ordered In0.5Al0.5N (No. 26), yttrium substitutional on aluminum; an ML model of the study of a defect (r2SCAN, against HSE06's band edges, with one trapped carrier's self-interaction removed) (remark: further charges may be stable); defect formation energy E_f (EF at midgap, most favorable chemical potentials): 1.11 eV
AlAs/Al0.875Ga0.125As0.75P0.25 on GaAs(001); ML-HSE06+SOC (remark: this method failed a lab check); conduction band offset ΔEc (positive if lower in AlAs): -0.05 eV
BaCa3Mo8O28 (No. 13), temperature: 300; ML-r2SCAN meta-GGA; r2SCAN-BTE orientationally averaged lattice thermal conductivity at 300 K in the isotopically pure limit: 0.88 W m⁻¹ K⁻¹
amorphous Ge43Zn41W11Al5 oxide; ML-r2SCAN with HSE06's shift (remark: a learned potential made the glass; this method failed a lab check); predicted optical band gap Eg from the Tauc plot: 4.03 eV